Surrogate-model predictions

m-ZrO2, As_O-La_Zr pair
functional: surrogate HSE06
remark: shallow levels aren't counted
transition level above valence band (+2/+1): 2.33 eV

wurtzite GaN, extra, interstitial Cl atom beside O replacing a N atom
functional: estimated HSE06
remark: shallow levels aren't counted
transition level above valence band (+2/+1): 1.6 eV